compound	symmetry	case	theory	remark	result
Ge1 Pd2 Zr2	P4/mbm	(201)-oriented surface	ML-r2SCAN	-	workfunction 4.01 eV
Ag1 In1 S4 Zn2	I-42m	vacant silver site, in the growth that favours it most	ML-r2SCAN with HSE06 band edges	further charges may be stable	ΔH_f (E_F = E_VBM + E_g/2) 0.40 eV
amorphous Si47Al31La22 oxynitride with 50% N	-	-	ML-r2SCAN with HSE06's shift	a learned potential made the glass; this method failed a lab check	estimated Tauc band gap 4.49 eV
K2 O15 Si6 Ti1	P-1	-	ML-r2SCAN	-	shear elastic modulus 40.0 GPa
N2 Sb1 Zr2	P63/mmc	-	ML-r2SCAN	-	shear elastic modulus 55 GPa
Fe3 O24 P6 Rh2 W1	R3	-	ML-r2SCAN+U	-	shear elastic modulus 59 GPa
amorphous Sb53W47 oxynitride with 47% N	-	-	ML-r2SCAN+rVV10	a learned potential made the glass	formation energy -1.26 eV/atom
C1 Mg1 N2	R-3m	(10-14)-oriented surface, from the bulk band edges	ML-r2SCAN	-	ionization energy 5.80 eV
Sc3RhO6	R-3	Ir on Sc's site	an ML model of the study of a defect (r2SCAN, against HSE06's band edges)	further charges may be stable	defect formation energy (DFE) with E_F at the center of the band gap, under defect-favoring growth conditions 1.94 eV
Os1 W3	Pm-3n	(111)-oriented surface	ML-r2SCAN	-	workfunction 4.42 eV
crystalline NbTiN2 on an amorphous Al2O3 substrate, with 2 interfacial O atoms per nm²	-	-	ML-r2SCAN	a learned potential made the glass; this method failed a lab check	metal gate effective work function 4.53 eV
amorphous Fe59Ta24B17	-	-	ML-r2SCAN	a learned potential made the glass	density 10.73 g cm⁻³
Ba3 Ga6 Se4 Te2	P21	-	ML-r2SCAN	-	compression modulus 35.3 GPa
Al6 Ni5 O14	P-1	(011)-oriented surface	ML-r2SCAN	-	surface energy σ 1.57 J/m2
amorphous Ti0.7Ca0.15Hf0.15O1.85	-	-	ML-r2SCAN with HSE06's shift	a learned potential made the glass; this method failed a lab check	estimated Tauc band gap 4.18 eV
solid solution of oxygen in cobalt at a temperature of 600 K	-	-	ML-r2SCAN	-	grain-boundary segregation free energy ΔG_seg -1.03 eV